Machine-learning estimates, not calculations

| compound | method | remark | result |
|---|---|---|---|
| CrB4(101)/tetragonal MoO2(100) stack | estimated r2SCAN+rVV10 | - | work of separation per unit area 1.79 J m-2 |
| TbMg(111)/K2O(111) stack | estimated r2SCAN+rVV10 | this method failed a lab check: work of separation | work of separation per unit area 0.96 J m-2 |
| film of Ba(110) on LaInO3(100) | estimated r2SCAN+rVV10 | this method failed a lab check: a work of adhesion's change between two substrates | interface separation energy 1.84 J m-2 |
| P-6m2 MoP(0001) on P42/nmc Nb4O5(201) | estimated r2SCAN+rVV10 | - | work of separation per unit area 3.95 J m-2 |
| PrH2(110)/TaSi2(10-10) stack | estimated r2SCAN+rVV10 | - | work of separation per unit area 2.38 J m-2 |
| LaRh2(110)/Sc2S3(001) stack | estimated r2SCAN+rVV10 | this method failed a lab check: work of separation | work of separation per unit area 1.82 J m-2 |
| HfB2(0001)/La10Si8O3(10-10) stack | estimated r2SCAN+rVV10 | - | work of separation per unit area 2.98 J m-2 |
| I4/m Ti5Se4(110) on Pm-3m HoRh(100) | estimated r2SCAN+rVV10 | - | work of separation per unit area 2.38 J m-2 |
| Pm-3m ScPd3(111) on Pnma LaRhO3(110) | estimated r2SCAN+rVV10 | this method failed a lab check: work of separation | work of separation per unit area 2.98 J m-2 |
| IrO2(110)/ZrMo2(110) stack | estimated r2SCAN+rVV10 | - | work of separation per unit area 5.16 J m-2 |
| Fm-3m Fe3Al(110) on Pm-3m Pd3Sn(100) | estimated r2SCAN+rVV10 | - | work of separation per unit area 3.99 J m-2 |
| Nb(100)/BaSiF6(11-20) stack | estimated r2SCAN+rVV10 | this method failed a lab check: work of separation | work of separation per unit area 0.73 J m-2 |